# ML estimates for real and hypothetical materials (not simulated directly)

formula & space group & method & reflectance (650 nm) [%] \\
\hline
GaCoLa3 & #12 & ML-r2SCAN & 57.7 \\
SnBe2Zr4Te4S2 & #111 & ML-r²SCAN+rVV10 & 39.1 \\
Sn4InAl2YBa2 & #8 & ML-r2SCAN & 52.1 \\
La14Te9AsS & #139 & ML-r2SCAN & 38.7 \\
ordered LaIr2Sn1.5Ge0.5 & #115 & ML-r2SCAN & 51.5 \\
Al5CuMnLa & #44 & ML-r2SCAN & 58.2 \\
Pt3H2Al & #164 & ML-r2SCAN & 56.7 \\
AgMnZr2Y & #166 & ML-r2SCAN & 56.0 \\